ML estimates for possibly hypothetical materials (not simulated directly).

Cd2Li14O9 [P-3], C replacing O, growth conditions giving the lowest defect formation energy; ML-r2SCAN with HSE06 band edges (remark: further charges may be stable); formation energy (E_F = E_g/2) 5.99 eV
GeSe2 [P42/nmc], Se on Ge's site, in the growth that favours it most; ML-r2SCAN+rVV10 with HSE06 band edges (remark: further charges may be stable); formation energy (E_F = E_g/2) 1.57 eV
Cr4NiS8Zn [F-43m], Zn monovacancy, growth conditions giving the lowest defect formation energy; ML-r2SCAN+rVV10 with HSE06 band edges (remark: further charges may be stable); formation energy (E_F = E_g/2) 0.96 eV
Ca2TiO4 [Pnma], Br on O's site, in the growth that favours it most; ML-r2SCAN with HSE06 band edges (remark: further charges may be stable); formation energy (E_F = E_g/2) 0.54 eV
Cd2(SO4)(OH)2 [C2/c], N on O's site, in the growth that favours it most; ML-r2SCAN with HSE06 band edges (remark: further charges may be stable); formation energy (E_F = E_g/2) 3.56 eV
O3SnSr2 [P21/c], O monovacancy, growth conditions giving the lowest defect formation energy; ML-r2SCAN with HSE06 band edges (remark: further charges may be stable); formation energy (E_F = E_g/2) 1.32 eV
Sr3As2 (tristrontium diarsenide) [Cmcm], As antisite on the Sr site, growth conditions giving the lowest defect formation energy; ML-r2SCAN with HSE06 band edges (remark: further charges may be stable); formation energy (E_F = E_g/2) 1.98 eV
GaPSZn [R3m], Ti replacing Ga; an ML model of the study of a defect (r2SCAN, against HSE06's band edges) (remark: further charges may be stable); defect formation energy for a midgap Fermi level, minimized over the allowed atomic chemical potentials 1.86 eV
Cd2GeP4Sn [I-4], Li replacing Cd, growth conditions giving the lowest defect formation energy; ML-r2SCAN with HSE06 band edges (remark: further charges may be stable); formation energy (E_F = E_g/2) 0.43 eV
SrAl4O7 (strontium dialuminate) [C2/c], Li replacing Sr, growth conditions giving the lowest defect formation energy; ML-r2SCAN with HSE06 band edges (remark: further charges may be stable); formation energy (E_F = E_g/2) 1.55 eV
Ba2TiO4 [P21/c], Ge on Ti's site, in the growth that favours it most; ML-r2SCAN with HSE06 band edges (remark: further charges may be stable); formation energy (E_F = E_g/2) -0.22 eV
As2O8SrZn2 [P21/c], Li replacing Zn, growth conditions giving the lowest defect formation energy; ML-r2SCAN with HSE06 band edges (remark: further charges may be stable); formation energy (E_F = E_g/2) 0.91 eV
CaMgSi [Pnma], interstitial F, in the growth that favours it most; ML-r2SCAN with HSE06 band edges (remark: further charges may be stable); formation energy (E_F = E_g/2) 1.37 eV
Y3TaO7 [C2221], N on O's site, in the growth that favours it most; ML-r2SCAN with HSE06 band edges (remark: further charges may be stable); formation energy (E_F = E_g/2) 1.06 eV
CdP2 (cadmium diphosphide) [P43212], In replacing Cd; an ML model of the study of a defect (r2SCAN, against HSE06's band edges) (remark: further charges may be stable); defect formation energy for a midgap Fermi level, minimized over the allowed atomic chemical potentials 0.35 eV
LaSc7O12 [C2/c], O vacancy, in the growth that favours it most; ML-r2SCAN with HSE06 band edges (remark: further charges may be stable); formation energy (E_F = E_g/2) -1.25 eV